Surrogate-model predictions

{"compound": "Ta(110)/LiTl(100) junction", "method": "ML-r²SCAN+rVV10", "work of separation per unit area [J m⁻²]": 2.3}
{"compound": "TiO2(112) [I41/amd]/HfGeTe4(010) junction", "method": "ML-r²SCAN+rVV10", "work of separation per unit area [J m⁻²]": 0.2}
{"compound": "CuZn(110)–LiYF4(112) (scheelite structure) interface", "method": "ML-r²SCAN+rVV10", "remark": "this method failed a lab check: a work of adhesion's change between two substrates", "interface separation energy [J m⁻²]": 0.4}
{"compound": "Sc(0001)–TiN(110) (rock salt structure) interface", "method": "ML-r²SCAN+rVV10", "remark": "this method has passed no lab check, and failed one on pairs that react", "interface separation energy [J m⁻²]": 4}
{"compound": "P6222 NbSi2(10-11) on P-6m2 NbN(10-11)", "method": "ML-r²SCAN+rVV10", "work of separation per unit area [J m⁻²]": 3.5}
{"compound": "ZrSiSe(001)/GdAlO3(001) junction", "method": "ML-r²SCAN+rVV10", "remark": "this method failed a lab check: work of separation", "work of separation per unit area [J m⁻²]": 0.5}
{"compound": "Be(0001)–Al-terminated Ti2AlC(0001) (211 MAX structure) interface", "method": "ML-r²SCAN+rVV10", "remark": "this method has passed no lab check, and failed one on pairs that react", "interface separation energy [J m⁻²]": 2.5}
{"compound": "Cu2CdSiTe4(103)/AgAlSe2(103) junction", "method": "ML-r²SCAN+rVV10", "work of separation per unit area [J m⁻²]": 0.9}
{"compound": "K2Se(111)/KBr(100) junction", "method": "ML-r²SCAN+rVV10", "work of separation per unit area [J m⁻²]": 0.2}
{"compound": "TiSi2(111) [Fddd]/Nb2C(100) junction", "method": "ML-r²SCAN+rVV10", "work of separation per unit area [J m⁻²]": 3.8}
{"compound": "Sc5Ge3(10-10)/HfN(100) junction", "method": "ML-r²SCAN+rVV10", "work of separation per unit area [J m⁻²]": 2.3}
{"compound": "P-4m2 InGaSb2(100) [zincblende (110)] on Fd-3m La2Zr2O7(110)", "method": "ML-r²SCAN+rVV10", "work of separation per unit area [J m⁻²]": 0.5}
{"compound": "PtSi(101)/SnTe(110) junction", "method": "ML-r²SCAN+rVV10", "remark": "this method failed a lab check: work of separation", "work of separation per unit area [J m⁻²]": 1.2}
{"compound": "Nb3Sn(100)/Dy(0001) junction", "method": "ML-r²SCAN+rVV10", "work of separation per unit area [J m⁻²]": 3}
{"compound": "P-62m Pd2Ge(10-10) on P63/mmc Hf(10-10)", "method": "ML-r²SCAN+rVV10", "work of separation per unit area [J m⁻²]": 4.2}
{"compound": "ZrTe5(010)/PtSn(10-11) junction", "method": "ML-r²SCAN+rVV10", "work of separation per unit area [J m⁻²]": 1}
{"compound": "Os(0001)–MoO2(100) (tugarinovite structure) interface", "method": "ML-r²SCAN+rVV10", "remark": "this method has passed no lab check, and failed one on pairs that react", "interface separation energy [J m⁻²]": 2.1}
{"compound": "Im-3m Mo(110) on Fm-3m CaF2(111)", "method": "ML-r²SCAN+rVV10", "remark": "this method failed a lab check: work of separation", "work of separation per unit area [J m⁻²]": 0.5}
{"compound": "Bi(01-12)/ZrB12(100) junction", "method": "ML-r²SCAN+rVV10", "work of separation per unit area [J m⁻²]": 1.5}
{"compound": "Be(0001)–Sb2O3(100) (valentinite structure) interface", "method": "ML-r²SCAN+rVV10", "remark": "this method failed a lab check: a work of adhesion's change between two substrates", "interface separation energy [J m⁻²]": 0.2}
{"compound": "R-3c Ni3C(01-12) on Fm-3m TbN(100)", "method": "ML-r²SCAN+rVV10", "remark": "this method failed a lab check: work of separation", "work of separation per unit area [J m⁻²]": 2.7}
{"compound": "P42/mnm MnF2(110) on Pn-3m Ag2O(110)", "method": "ML-r²SCAN+rVV10", "work of separation per unit area [J m⁻²]": 0.7}
{"compound": "hexagonal Co(10-10)/NaCl(100) junction", "method": "ML-r²SCAN+rVV10", "remark": "this method failed a lab check: work of separation", "work of separation per unit area [J m⁻²]": 0.8}
{"compound": "Pm-3m TiIr3(110) on I4/mmm VNi3(112)", "method": "ML-r²SCAN+rVV10", "work of separation per unit area [J m⁻²]": 5}
{"compound": "NbSb2(20-1)/TmTl(110) junction", "method": "ML-r²SCAN+rVV10", "work of separation per unit area [J m⁻²]": 1.8}
{"compound": "Lu(10-10)/MgB4(100) junction", "method": "ML-r²SCAN+rVV10", "remark": "this method failed a lab check: work of separation", "work of separation per unit area [J m⁻²]": 2.8}
{"compound": "Fm-3m PtSn2(111) on I4/mmm NbGa3(101)", "method": "ML-r²SCAN+rVV10", "work of separation per unit area [J m⁻²]": 1.9}
{"compound": "Mo2N(101)/Cu3Al(100) junction", "method": "ML-r²SCAN+rVV10", "work of separation per unit area [J m⁻²]": 3.9}
{"compound": "MgPSe3(0001)/Ag2O(100) junction", "method": "ML-r²SCAN+rVV10", "work of separation per unit area [J m⁻²]": 0.7}
{"compound": "InTe(100)/HfTe3(001) junction", "method": "ML-r²SCAN+rVV10", "work of separation per unit area [J m⁻²]": 0.4}
{"compound": "YI3(0001)/PbCl2(001) junction", "method": "ML-r²SCAN+rVV10", "work of separation per unit area [J m⁻²]": 0.2}
{"compound": "VTc(111)/Ru(0001) junction", "method": "ML-r²SCAN+rVV10", "work of separation per unit area [J m⁻²]": 5.2}